Every entry in this file is a machine-learned estimate of what the listed functional would return, not a calculated or measured result. Some random noise has been added.

The value we adopt for the ML-HSE neutral-interstitial binding energy of the defect in diamond-cubic germanium made by adding one Li atom in an interstitial position to the B2V cluster is 2.40 eV.
For the Y(La)–Ta(i) pair in rhombohedral LaAlO3, the ML-HSE E_bind (neutral pair from neutral constituents, energy released on pairing) is about 2.0 eV.
When the vacancy-dopant cluster Ge3AlV in Si (remark: all defects neutral) is treated with ML-HSE, the total cluster binding energy is about 2.86 eV.
The ML-r²SCAN result for the interfacial segregation energy (energy at the preferred interface site, taking the semiconductor interior as zero) of the F interstitial in the interfacial region of HfTiO₄/Si(001) (remark: an idealized interface; a learned potential made the glass) is -1.0 eV.
In ML-r²SCAN, the interface segregation energy associated with C on the Si sublattice at an interface site in the Pd₂Si/SiGe(110) stack (remark: an idealized interface) is about -0.55 eV.
The ML-r²SCAN result for the segregation energy (energy change on moving the dopant from inside the semiconductor to its most stable interface site) of the Y₂Zr₂O₇/Si₃Ge(001) heterointerface hosting Be at a site normally held by Si (remark: an idealized interface; a learned potential made the glass) is -1.14 eV.
Here the relaxed work of separation (cost per unit area of detaching the film, with the impurity on the more favourable face) for the Au(111)/B-terminated TiB₂(0001) interface with 10.8 atoms/nm² of S (remark: not checked against measurements) is given by ML-r²SCAN as about 0.1 J/m2.
